Approximate values from a learned model for real and hypothetical materials (not first-principles results)

We ran ML-r²SCAN on Li₆Hf₂O₇ (space group P-1) and found that its formation energy per atom is -2.80 eV/atom.
When the point defect P_Si in silicon diselenide (space group Ibam) is calculated with ML-r2SCAN+rVV10 with HSE06 band edges (remark: further charges may be stable), the (1+/0) thermodynamic transition level above the valence band edge is 1.31 eV.